| Compound | Space group | Theory | Electron density of states mass [m_e] |
|---|---|---|---|
| Bi1 Cl6 K2 V1 | C2/m | ML-r2SCAN+U+rVV10 | 2.5 |
| C16H13N3O4S2 | P-1 | ML-r2SCAN+rVV10 | 8 |
| Ba1 La1 S4 Sb1 | P-42m | ML-r2SCAN | 0.9 |
| Co4 Ga4 Mg2 O16 P1 V1 | P212121 | ML-r2SCAN+U | 11 |
| Na1 Nd1 Se2 | R-3m | ML-r2SCAN | 1.3 |
| Cl5 Mn1 Pb1 | C2/c | ML-r2SCAN+U+rVV10 | 4 |
| BaIn2Se4 | I422 | ML-r2SCAN+rVV10 | 0.3 |
| Cl2 H1 Li1 | R-3m | ML-r2SCAN | 0.6 |
| Ge1 N2 Sr1 | Cmce | ML-r2SCAN | 0.3 |
| O9 Ra1 Si3 Ti1 | P-6c2 | ML-r2SCAN | 12 |
| C8H6BrNS4 | P-1 | ML-r2SCAN+rVV10 | 5 |
| BaU2Te5 | P21/c | ML-r2SCAN | 5 |